Machine-learning estimates for possibly hypothetical materials:

With ML-G0W0 with spin-orbit coupling, we obtain for TiPtPb in F-43m a predicted bandgap energy of 0.80 eV.
With an ML model of a dielectric-dependent hybrid + SOC, we obtain for the NaTaO3–KNbO3 heterointerface (substrate: LaAlO3(001)) (remark: this method failed a lab check) an electron barrier from NaTaO3 into KNbO3 of -1.17 eV.
Calculations on Y3Rh5B2 in P4/mbm with ML-r²SCAN, quasi-harmonic to first order yield a mean linear thermal expansion coefficient at 300 K from r2SCAN of 9.0 10⁻⁶/K.
With ML-r²SCAN, from the Fermi surface, we obtain for orthorhombic Mg2NiGe in C222 an average plasma frequency of 3.74 eV.
Calculations on Fm-3m HfN(100) on Pnma BiF3(010) with ML-r²SCAN+rVV10 with HSE06 band edges (remark: this method failed a lab check) yield an n-type SBH of 1.05 eV.
With ML-r²SCAN+U, we obtain for triclinic Co2LaV3(PO4)6 in P1 a predicted bandgap energy of 0.96 eV.
Calculations on RuAl(110) on a corundum-structured Al2O3(11−20) substrate with ML-r²SCAN+rVV10 with HSE06 band edges yield an n-type SBH of 3.40 eV.
With ML-r²SCAN+rVV10 with HSE06 band edges, we obtain for 1L-GeS on an In(101) electrode (remark: this method failed a lab check) an n-type SBH of 0.81 eV.